Properties predicted by machine learning for real and hypothetical materials (not first-principles results)

[ML-r2SCAN+rVV10] AuSi₂ (space group P2₁/c): estimated band gap = 0.03 eV
[ML-r2SCAN+rVV10] Rb₂Zn₃SnP₄ (space group C222): estimated band gap = 0.41 eV
[ML-r2SCAN] Al₄Fe₅Cu (space group P4/mmm): estimated band gap = 0.00 eV
[ML-r2SCAN+rVV10] Cs₃SnTe₃ (space group C2/c): estimated band gap = 1.41 eV